Crystal; Symmetry; System; Method; Remark; Result
amorphous magnesium silicon scandium oxynitride (Mg₀.₄₇Si₀.₄₇Sc₀.₀₆O₀.₉₄₇N₀.₃₆₈); -; -; an ML model of a learned potential; -; mass density (ρ) 2.85 g cm⁻³
amorphous Si₀.₄₉W₀.₄₆P₀.₀₅O₂.₄₉; -; -; ML-r2SCAN+rVV10; a learned potential made the glass; mass density (ρ) 3.93 g cm⁻³
MgB₂O₅; Cmme; -; ML-r2SCAN; without LO-TO splitting; highest-frequency Γ mode without LO–TO splitting 1441 cm^-1
Ba2HgSn; Fm-3m; neutral Ba vacancy, Ba-rich; ML-r2SCAN+rVV10; -; energy of formation 2.56 eV
NbO(Cr₂O₇)(CrO₄); P1̄; -; ML-r2SCAN+rVV10; -; effective mass of electrons 6.4 m_e
tin in palladium at 600 K; -; -; ML-r2SCAN; -; ΔG_seg at grain boundaries -0.24 eV
C₁₆H₂₀FeN₁₄S₂(1 0 0) surface; P1̄; -; ML-r2SCAN+rVV10; -; E_vac − E_VBM 4.62 eV
P6/mmm YCo₅(101̄0)/C2/c Y₂SiO₅(201̄) stack; -; -; ML-r2SCAN+rVV10 with HSE06 band edges; this method failed a lab check; Φ_Bn 1.89 eV
aluminium oxide; R3̄c; Ti_Al; ML-HSE06; further charges may be stable; charge-state transition level (+1/0) referenced to the VBM 4.15 eV
amorphous Se₀.₄₆Ge₀.₄₄Te₀.₁; -; -; ML-r2SCAN with HSE06's shift; "a learned potential made the glass; this method failed a lab check"; estimated E_Tauc 0.91 eV
amorphous Ca0.6Al0.4O1.2 on 4H-SiC; -; -; ML-r2SCAN with hybrid band edges; "a learned potential made the glass; this method failed a lab check"; electron barrier from 4H-SiC into Ca₀.₆Al₀.₄O₁.₂ 0.26 eV
SrCaBeAsN; Cmc2₁; -; ML-HSE06; -; estimated VBM–CBM gap 1.52 eV
LaMgAuGa2; Imm2; -; ML-r2SCAN; -; formation energy -0.69 eV per atom
cesium antimonide (Cs₃Sb₄); Cmcm; -; ML-r2SCAN; -; formation energy -0.52 eV per atom
Pnma BaSi2O5(100) on P4/mmm TiAlN2(001) [rock salt (100)]; -; -; ML-r2SCAN+rVV10; this method failed a lab check; interface separation energy 0.90 J/m²
Ba₂Sr₃Y₁₀Si₅Ge₁₀; Cmcm; -; ML-r2SCAN; -; formation energy -0.86 eV per atom
In₀.₃₇₅Al₀.₅Ga₀.₁₂₅As/GaAs₀.₂₅Sb₀.₇₅ heterojunction (substrate: InP(001)); -; -; ML-HSE06 + SOC; this method failed a lab check; electron barrier from In₀.₃₇₅Al₀.₅Ga₀.₁₂₅As into GaAs₀.₂₅Sb₀.₇₅ 0.14 eV
NaLiB₄C₂N₂; Pnma; -; ML-r2SCAN; -; m_h* 0.62 m_e
magnesium zinc selenide (MgZn₂Se₃); Cc; Co_Mg; ML-HSE06; further charges may be stable; charge-state transition level (+1/0) referenced to the VBM 0.01 eV
C2/c Cu₆Sn₅(001)/Pnma CaSc₂O₄(001) stack, lattice match 2; -; -; ML-r2SCAN+rVV10 with HSE06 band edges; this method failed a lab check; Φ_Bn 1.80 eV
Gd₄W₄SiO₂₀; I4₁/a; -; ML-HSE06; -; estimated VBM–CBM gap 5.30 eV
GeSb₂Te₄ in bilayer form; -; -; ML-r2SCAN+rVV10; this method failed a lab check; separation work 0.328 J/m²
PdSn3 on AlAs(110); -; -; ML-r2SCAN; -; γ_int 0.76 J/m²
magnesium manganese cadmium arsenide (Mg₄Mn₃Cd₂As₆); Pnma; temperature: 300; ML-r2SCAN+rVV10; -; κ_L (avg., isotopically pure, 300 K, r2SCAN-BTE) 1.08 W m⁻¹ K⁻¹